{"formula": "YbTiNb8Ge2", "sg": "#38", "xc": "ML-r2SCAN", "average sound velocity [km/s]": 2.90}
{"formula": "LiCl", "sg": "#225", "xc": "ML-r2SCAN+rVV10", "average sound velocity [km/s]": 3.71}
{"formula": "Nb6AlRu", "sg": "#139", "xc": "ML-r2SCAN", "average sound velocity [km/s]": 3.07}
{"formula": "Rh2GaSn", "sg": "#225", "xc": "ML-r2SCAN", "average sound velocity [km/s]": 1.72}
{"formula": "Se3PtIn5", "sg": "P-62m", "xc": "ML-r2SCAN", "average sound velocity [km/s]": 1.97}
{"formula": "LiYVO4", "sg": "Pmc21", "xc": "ML-r2SCAN", "average sound velocity [km/s]": 4.31}
{"formula": "Sr2Mn4GeS", "sg": "#164", "xc": "ML-r2SCAN", "average sound velocity [km/s]": 2.84}
{"formula": "Ta6IrAu", "sg": "#200", "xc": "ML-r2SCAN", "average sound velocity [km/s]": 2.85}
{"formula": "BaLa2Al4Zn18Ga2", "sg": "#148", "xc": "ML-r2SCAN", "average sound velocity [km/s]": 2.79}
{"formula": "HfNb2O7", "sg": "#5", "xc": "ML-r2SCAN", "average sound velocity [km/s]": 3.47}
{"formula": "ScHfB4", "sg": "#65", "xc": "ML-r2SCAN", "average sound velocity [km/s]": 6.00}
{"formula": "La6In2Ga3GeN", "sg": "#123", "xc": "ML-r2SCAN", "average sound velocity [km/s]": 2.37}
{"formula": "NdAs2Si", "sg": "#62", "xc": "ML-r2SCAN", "average sound velocity [km/s]": 3.04}
{"formula": "AgZn3Al3", "sg": "#176", "xc": "ML-r2SCAN", "average sound velocity [km/s]": 2.12}
{"formula": "MgCAl3", "sg": "#11", "xc": "ML-r2SCAN", "average sound velocity [km/s]": 5.02}
{"formula": "C4H10Mn2O10Zn", "sg": "C2/c", "xc": "ML-r2SCAN+rVV10", "average sound velocity [km/s]": 2.77}